Approximate values from a learned model for real and hypothetical materials (not calculations).

ML-r2SCAN + spin-orbit coupling predicts that Cs2BeI4 in P2_1/m has a CB spin splitting of 0.0 meV.
ML-r2SCAN + spin-orbit coupling predicts that (I2)(AsF6) in C2/m has a CB spin splitting of 0.0 meV.
ML-r2SCAN + spin-orbit coupling gives SrAu2SnSe3S in P1 a CB spin splitting of 5.6 meV.
ML-r2SCAN + spin-orbit coupling predicts that CaV4In3O15 in Cmmm has a CB spin splitting of 0.0 meV.
ML-r2SCAN + spin-orbit coupling gives Ca2Ta2O7 (calcium pyrotantalate) in P31m a CB spin splitting of 2.2 meV.
ML-r2SCAN + spin-orbit coupling predicts that Ag2GeTe2S in Cmc21 has a CB spin splitting of 57.1 meV.
ML-r2SCAN + spin-orbit coupling predicts that LiTl2AgCl8 in Cmcm has a CB spin splitting of 0.0 meV.
ML-r2SCAN + spin-orbit coupling predicts that CsScSe2 in R-3m has a CB spin splitting of 0.0 meV.
ML-r2SCAN + spin-orbit coupling gives C9H12N2O in P21 a CB spin splitting of 0.0 meV.
ML-r2SCAN + spin-orbit coupling gives C24H34O2Mn2 in P-1 a CB spin splitting of 0.0 meV.
ML-r2SCAN + spin-orbit coupling predicts that K2HfTe3 in Cmcm has a CB spin splitting of 0.0 meV.
ML-r2SCAN + spin-orbit coupling gives Sr2AlSbO5 in P-42_1m a CB spin splitting of 0.1 meV.
ML-r2SCAN + spin-orbit coupling predicts that Sr3CuPtO6 in C2/c has a CB spin splitting of 0.0 meV.
ML-r2SCAN + spin-orbit coupling predicts that Li2SrSiS4 in I-42m has a CB spin splitting of 0.0 meV.
ML-r2SCAN + spin-orbit coupling gives RbLiCeO3 in Cmcm a CB spin splitting of 0.0 meV.
ML-r2SCAN + spin-orbit coupling gives Na3Nb3SbS6O in P-1 a CB spin splitting of 0.0 meV.
ML-r2SCAN + spin-orbit coupling gives Cs2TiO3 in Cmce a CB spin splitting of 0.0 meV.
ML-r2SCAN + spin-orbit coupling gives Ba2SrCa2SnSe6 in P-1 a CB spin splitting of 0.0 meV.
ML-r2SCAN + spin-orbit coupling gives Na2PbMgO4 in P2/m a CB spin splitting of 0.0 meV.
ML-r2SCAN + spin-orbit coupling gives TiRuAl2 in F-43m a CB spin splitting of 0.0 meV.
ML-r2SCAN + spin-orbit coupling gives InGdO3 in P2_1/m a CB spin splitting of 0.0 meV.
ML-r2SCAN + spin-orbit coupling gives Sc3ZnAgTe6 in P6_322 a CB spin splitting of 0.2 meV.
ML-r2SCAN + spin-orbit coupling predicts that C14H18F4Br2N2S2 in P-1 has a CB spin splitting of 0.0 meV.
ML-r2SCAN + spin-orbit coupling predicts that H10C10SeO3F2 in C2/c has a CB spin splitting of 0.0 meV.